Within ML-r2SCAN+D3, melt-quenched amorphous Ga₀.₂₉Si₀.₀₈Te₀.₆₃ (remark: a learned potential made the glass) is found to have a formation energy per atom of -0.19 eV atom⁻¹.
melt-quenched amorphous Al₀.₄₁Si₀.₃₁Sr₀.₂₈O₁.₅₁₅ was studied in ML-r2SCAN meta-GGA (remark: a learned potential made the glass), where its formation energy per atom equals -3.16 eV atom⁻¹.